Estimated by a model fitted to DFT

| Crystal | Theory | Remark | Work of separation [J m-2] |
|---|---|---|---|
| Sb (0001) on top of MoO2 (−101) | ML-r2SCAN+rVV10 | this method has passed no lab check, and failed one on pairs that react | 0.33 |
| Al(001) on ZnO(11−20) (wurtzite structure) | ML-r2SCAN+rVV10 | this method failed a lab check: a work of adhesion's change between two substrates | 1.88 |
| Pm-3m NdB6(111) on P63/mmc InGaO3(0001) | ML-r2SCAN+rVV10 | this method failed a lab check: work of separation | 1.49 |
| cubic YZn (100)/cubic YNi2 (111) interface | ML-r2SCAN+rVV10 | - | 3.11 |